Estimated by a model fitted to DFT

| compound | theory | remark | work of separation [J/m²] |
|---|---|---|---|
| Fm-3m Rh (100)/P6_3/mmc LiO (0001) interface | surrogate r2SCAN+rVV10 | this method failed a lab check: work of separation | 1.1 |
| C2/m TaTe2(20-1) on P63/mmc Mg(10-11) | surrogate r2SCAN+rVV10 | - | 0.92 |
| P4/mmm TiAl (110)/Fm-3m Co2MnSi (110) interface | surrogate r2SCAN+rVV10 | - | 3.85 |
| I4/mmm TaNi2 (110)/P6_3/mcm Hf5Si3 (0001) interface | surrogate r2SCAN+rVV10 | - | 4.43 |
| P21/m PbTi3O7(101) on Fm-3m CaF2(111) | surrogate r2SCAN+rVV10 | - | 0.75 |
| I4/mcm Hf2Ge (112)/Pnma GdAlO3 (110) interface | surrogate r2SCAN+rVV10 | this method failed a lab check: work of separation | 2.21 |
| Pna21 BiInO3(010) on R-3m Ba2NF(10-14) | surrogate r2SCAN+rVV10 | - | 1.04 |
| Pm-3m CsPbBr3 (100)/R-3m KErS2 (0001) interface | surrogate r2SCAN+rVV10 | - | 0.35 |
| P-6m2 WC (10-10)/Im-3m Na (110) interface | surrogate r2SCAN+rVV10 | - | 1.71 |
| Fm-3m Ni (111)/C2/c Nb2O5 (100) interface | surrogate r2SCAN+rVV10 | this method failed a lab check: work of separation | 1.31 |
| R-3m Bi2Te2Se (0001)/Pnnm Bi2O2S (011) interface | surrogate r2SCAN+rVV10 | - | 0.3 |
| Cmcm TiSi2 (021)/Fm-3m Rh (110) interface | surrogate r2SCAN+rVV10 | - | 5.38 |
| I4_1/amd Sn (100)/I4/mmm VNi3 (001) interface | surrogate r2SCAN+rVV10 | - | 2.96 |
| Fm-3m NdTe (100)/P4/mmm Ba2Nb5O9 (001) interface | surrogate r2SCAN+rVV10 | - | 1.23 |
| Pmn21 Cu2HgSiSe4(010) on P-3m1 SrMg2As2(10-11) | surrogate r2SCAN+rVV10 | - | 0.5 |
| P4/mmm MnPt (001)/R3m InSe (0001) interface | surrogate r2SCAN+rVV10 | this method failed a lab check: work of separation | 1.3 |